Surrogate-model predictions

According to ML-HSE06 hybrid DFT, the Al_{Si}–N_{i} complex in α-quartz silica (remark: shallow levels aren't counted) has a transition level ε(+/0) measured down from the CBM of 5.96 eV.

At the surrogate HSE06 hybrid DFT level, the F_{O}–Ga_{O} complex in monoclinic gallium oxide (remark: shallow levels aren't counted) shows a transition level ε(+/0) measured down from the CBM of 1.37 eV.

According to ML-HSE06 hybrid DFT, the As_{N}–Na_{Al} complex in wurtzite aluminum nitride (remark: shallow levels aren't counted) has a transition level ε(3+/2+) measured down from the CBM of 4.76 eV.

At the ML-predicted HSE06 hybrid DFT level, the Ga_{Zr}–Ge_{Zr} complex in ordered Hf0.5Zr0.5O2 [Pc, no. 7] (an ordered alloy) (remark: shallow levels aren't counted) shows a transition level ε(+/0) measured down from the CBM of 4.85 eV.

According to estimated HSE06 hybrid DFT, the Be_{Zr}–Mn_{i} complex in monoclinic zirconia [P2_1/c, no. 14] (remark: shallow levels aren't counted) has a transition level ε(3+/2+) measured down from the CBM of 4.54 eV.

According to ML-estimated HSE06 hybrid DFT, a complex of a N interstitial and a vanadium interstitial in c-silicon (remark: shallow levels aren't counted) has a transition level ε(+/0) measured down from the CBM of 0.44 eV.

According to ML-predicted HSE06 hybrid DFT, Na on Ga's site next to P on N's site in wurtzite GaN [P63mc] (remark: shallow levels aren't counted) has a transition level ε(2+/0) measured down from the CBM of 2.27 eV.

At the ML-estimated HSE06 hybrid DFT level, the Bi_{C}–Pd_{Si} complex in 4H-silicon carbide (remark: shallow levels aren't counted) shows a transition level ε(+/0) measured down from the CBM of 2.13 eV.

At the ML-HSE06 hybrid DFT level, the Y_{Ti}–Ni_{i} complex in anatase titanium dioxide (remark: shallow levels aren't counted) shows a transition level ε(0/−) measured down from the CBM of 0.34 eV.

According to ML-predicted HSE06 hybrid DFT, the Sn_{Cd}–H_{i} complex in zinc-blende cadmium telluride [F-43m, no. 216] (remark: shallow levels aren't counted) has a transition level ε(3+/+) measured down from the CBM of 1.21 eV.

At the surrogate HSE06 hybrid DFT level, the Lu_{Hf}–Si_{O} complex in baddeleyite-type hafnium oxide (remark: shallow levels aren't counted) shows a transition level ε(−/2−) measured down from the CBM of 2.03 eV.

At the ML-HSE06 hybrid DFT level, the F_{As}–Mg_{Ga} complex in zinc-blende gallium arsenide [F-43m, no. 216] (remark: shallow levels aren't counted) shows a transition level ε(0/−) measured down from the CBM of 0.39 eV.

At the ML-estimated HSE06 hybrid DFT level, the Be_{Si}–Re_{Zr} complex in zircon (ZrSiO4) (remark: shallow levels aren't counted) shows a transition level ε(+/0) measured down from the CBM of 3.64 eV.

According to ML-HSE06 hybrid DFT, In on Sn's site next to Y on Sn's site in rutile SnO2 [P42/mnm] (remark: shallow levels aren't counted) has a transition level ε(−/2−) measured down from the CBM of 1.4 eV.

At the ML-HSE06 hybrid DFT level, the Ti_{Mo}–Ti_{Mo} complex in 2H-molybdenum disulfide (remark: shallow levels aren't counted) shows a transition level ε(2−/3−) measured down from the CBM of 0.18 eV.

At the ML-predicted HSE06 hybrid DFT level, the Fe_{Al}–Ti_{Al} complex in α-alumina [R-3c, no. 167] (remark: shallow levels aren't counted) shows a transition level ε(2−/3−) measured down from the CBM of 0.31 eV.